Zn$_{4}$AgMo$_{2}$Rh$_{3}$ (R3m, No. 160) was studied in ML-r2SCAN, where its ω$_{p}$,min equals 2.51 eV. CoMo$_{2}$Al$_{10}$ (Cmcm, No. 63) was studied in ML-r2SCAN, where its ω$_{p}$,min equals 1.87 eV. Within ML-r2SCAN, Mn$_{2}$FeGeAs (P4/mmm, No. 123) is found to have an ω$_{p}$,min of 3.23 eV. Within ML-r2SCAN, Sc$_{2}$Ge$_{8}$Os$_{3}$Ru$_{9}$ (P$\bar{6}$m2, No. 187) is found to have an ω$_{p}$,min of 1.67 eV. Within ML-r2SCAN, BaRh$_{2}$Ga$_{2}$ (P$\bar{3}$m1, No. 164) is found to have an ω$_{p}$,min of 2.04 eV. Within ML-r2SCAN, Ca$_{2}$InZn$_{16}$ (R3m, No. 160) is found to have an ω$_{p}$,min of 4.25 eV. FeCuSb$_{4}$ (P2/m, No. 10) was studied in ML-r2SCAN, where its ω$_{p}$,min equals 2.49 eV. Within ML-r2SCAN, CuSi$_{3}$Pt$_{12}$W$_{2}$Au$_{2}$ (P3m1, No. 156) is found to have an ω$_{p}$,min of 2.13 eV. CaZnAl3 (I-4m2) was studied in ML-r2SCAN, where its ω$_{p}$,min equals 2.87 eV. LaFeGa$_{4}$ (Pmma, No. 51) was studied in ML-r2SCAN, where its ω$_{p}$,min equals 1.74 eV. Within ML-r2SCAN, Ti5Pd6Ni (Immm) is found to have an ω$_{p}$,min of 2.29 eV. Within ML-r2SCAN, Mg2CuIn (P4/mmm) is found to have an ω$_{p}$,min of 7.70 eV. V$_{4}$Sb$_{2}$N$_{2}$Se (C2/m, No. 12) was studied in ML-r2SCAN+rVV10, where its ω$_{p}$,min equals 0.97 eV. La$_{18}$Zn$_{3}$B$_{4}$O$_{2}$ (Cmmm, No. 65) was studied in ML-r2SCAN, where its ω$_{p}$,min equals 1.68 eV. Within ML-r2SCAN, Hf$_{3}$PtIn$_{3}$Ge$_{2}$ (P$\bar{6}$2m, No. 189) is found to have an ω$_{p}$,min of 2.45 eV. Zn$_{2}$Ga$_{3}$Sn (Cmcm, No. 63) was studied in ML-r2SCAN, where its ω$_{p}$,min equals 6.88 eV.